formula; method; unrelaxed work of separation [J/m²]
1L-WSSe (S side down) contacted by Zr (10-10); ML-r2SCAN+rVV10; 2.92
1L-MoS2 contacted by NiSi2 (111); ML-r2SCAN+rVV10; 0.37
monolayer MoSe2 on Ag(100); ML-r2SCAN+rVV10; 0.75
monolayer PbI2 on Au(100); ML-r2SCAN+rVV10; 0.44
1L-PtTe2 contacted by ZrTe2; ML-r2SCAN+rVV10; 0.26
1L-HfS2 contacted by NiTe2; ML-r2SCAN+rVV10; 0.28
monolayer HfSe2 on Mo(111); ML-r2SCAN+rVV10; 1.67
1L-TiS3 contacted by Cd (10-10); ML-r2SCAN+rVV10; 0.48
1L-ZrSe2 contacted by Cd (0001); ML-r2SCAN+rVV10; 0.58
1L-SnS2 contacted by Ti2CCl2; ML-r2SCAN+rVV10; 0.23
1L-PtS2 contacted by Zn (10-10); ML-r2SCAN+rVV10; 0.51
monolayer SnS on AuIn2(111); ML-r2SCAN+rVV10; 0.59